Surrogate-model predictions

* Pm-3m TmMg(110) on Fm-3m NiSi2(110): ML-estimated r2SCAN+rVV10 ideal work of separation 3.38 J m⁻²
* bcc Na(100)/hexagonal AuSn(101̄1) junction: ML-estimated r2SCAN+rVV10 ideal work of separation 1.51 J m⁻²
* cubic BaSnO₃(100)/cubic CsPbBr₃(110) junction: ML-estimated r2SCAN+rVV10 ideal work of separation 0.46 J m⁻²
* monoclinic ZnSiO₃(110)/monoclinic TiS₃(001) junction: ML-estimated r2SCAN+rVV10 ideal work of separation 0.27 J m⁻²